* RuGe31 (I-43m, No. 217): ML-r²SCAN modulus of rigidity (G) 50 GPa